Estimates from a network trained on simulations for possibly hypothetical materials.

[ML-HSE06 hybrid DFT] amorphous Ge23Sb10Te67 (remark: a learned potential made the glass): estimated electronic band gap ignoring tail states = 1.2 eV
[ML-r2SCAN meta-GGA] 61.3Al2O3·38.7SiO2 glass (remark: a learned potential made the glass): estimated E_gap (incl. tail states) = 4.3 eV
[ML-HSE06 hybrid DFT] Ge14Se86 glass (remark: a learned potential made the glass): estimated electronic band gap ignoring tail states = 2.3 eV
[ML-r2SCAN meta-GGA] Ga0.58Ta0.42O1.303N0.411 glass (remark: a learned potential made the glass): estimated E_gap (incl. tail states) = 2.9 eV
[ML-r²SCAN+D3] Ga8As11S81 glass (remark: a learned potential made the glass): estimated electronic band gap ignoring tail states = 1.9 eV
[ML-HSE06 hybrid DFT] 36Ga2O3·42.6SrO·11Al2O3·10.3TiO2 glass (remark: a learned potential made the glass): estimated E_gap (incl. tail states) = 4.6 eV
[ML-HSE06 hybrid DFT] Ge5Si8As12Se63S12 glass (remark: a learned potential made the glass): estimated electronic band gap ignoring tail states = 2.5 eV
[ML-r2SCAN meta-GGA] 41.1Al2O3·29La2O3·16.8Ta2O5·13.1SiO2 glass (remark: a learned potential made the glass): estimated E_gap (incl. tail states) = 4.2 eV
[ML-r2SCAN meta-GGA] 93SiO2·7Y2O3 glass (remark: a learned potential made the glass): estimated E_gap (incl. tail states) = 4.9 eV
[ML-r²SCAN+D3] Ge10As17Se35S38 glass (remark: a learned potential made the glass): estimated electronic band gap ignoring tail states = 2.0 eV
[ML-HSE06 hybrid DFT] amorphous Si65Al29Y6 oxide (remark: a learned potential made the glass): estimated E_gap (incl. tail states) = 5.9 eV
[ML-HSE06 hybrid DFT] As36Sb7S57 glass (remark: a learned potential made the glass): estimated electronic band gap ignoring tail states = 2.5 eV